README: all listed values are machine-learned estimates of what the stated method would give and should not be cited as calculations or measurements. Some random noise has been added.

Going by ML-predicted HSE06, the pair binding energy (neutral defects, energy cost of separating the pair) for the Na–S complex (Na_i–S_i) in hafnium silicate (I41/amd) should be 4.31 eV.
ML-predicted HSE06 association energy for neutral defects (positive = bound) for a lithium–fluorine defect pair (Li_i–F_Te) in TeZn (F-43m, #216): about 1.2 eV.
The ML-predicted HSE06 prediction for the complex binding energy for neutral pair from neutral constituents (isolated defects minus complex) of Ni replacing Ga adjacent to Si replacing As in cubic GaAs is -0.3 eV.
Method: ML-predicted HSE06; property: binding energy (neutral pair from neutral constituents, isolated defects minus complex); structure: a vacancy on the S sublattice paired with a W interstitial (V_S–W_i) in 2H-WS2 (P63/mmc, no. 194); value: about 2.2 eV.
Based on ML-predicted HSE06, the binding energy (neutral pair from neutral constituents, energy released on pairing) for beryllium at the tungsten position adjacent to tellurium at the selenium position in 2H-WSe₂ is estimated at 0.25 eV.
Our ML-predicted HSE06 estimate of the pair binding energy for neutral pair from neutral constituents (energy cost of separating the pair) for the F_O–C_i pair in rhombohedral lanthanum aluminium oxide is 2.71 eV.
Next is the N–O complex (N_O–Oᵢ) in θ-aluminum(III) oxide, where ML-predicted HSE06 puts the association energy (energy cost of separating the pair) for neutral defects at about 1.6 eV.
Using ML-predicted HSE06, we find that the binding energy (neutral pair from neutral constituents, isolated defects minus complex) for Ca on Zn's site next to Ni on Zn's site in zinc-blende ZnSe (F-43m) is about 0.7 eV.
